glassy SiO₂–SrO–La₂O₃ (69.5 mol% SiO₂, 23.5 mol% SrO, 7 mol% La₂O₃) by ML-hybrid DFT (HSE06) (remark: a learned potential made the glass) => predicted gap with tail states 5.61 eV
amorphous Si19Ga15Se39S27 by ML-r2SCAN+D3 (remark: a learned potential made the glass) => predicted gap without tail states 2.19 eV
glassy Al₀.₄₆Si₀.₄₁Y₀.₁₃O₁.₁₄N₀.₃₈ by ML-DFT (r2SCAN) (remark: a learned potential made the glass) => predicted gap with tail states 3.55 eV
glassy Mg₀.₄₉Si₀.₄₂Ti₀.₀₉O₁.₀₁N₀.₃₄ by ML-DFT (r2SCAN) (remark: a learned potential made the glass) => predicted gap with tail states 2.62 eV
glassy Al₂O₃–SiO₂–TiO₂ (50.4 mol% Al₂O₃, 33.1 mol% SiO₂, 16.5 mol% TiO₂) by ML-DFT (r2SCAN) (remark: a learned potential made the glass) => predicted gap with tail states 3.18 eV
glassy S₇₅Al₁₅Ge₁₀ by ML-hybrid DFT (HSE06) (remark: a learned potential made the glass) => predicted gap without tail states 2.89 eV
amorphous Mg15Ga20Ge7Se58 by ML-hybrid DFT (HSE06) (remark: a learned potential made the glass) => predicted gap without tail states 2.65 eV
amorphous As77La23 oxynitride with 16% N by ML-hybrid DFT (HSE06) (remark: a learned potential made the glass) => predicted gap with tail states 3.86 eV